Ba7Mg2Mn3V2O20 in R-3m, (0001) surface, from the bulk band edges / ML-DFT (r2SCAN) / E_vac − E_VBM: 4.46 eV
triclinic Ba₂VO(PO₄)₂ (001) surface in P1̄, triclinic, from the bulk band edges / ML-hybrid DFT (HSE06) / E_vac − E_VBM: 6.59 eV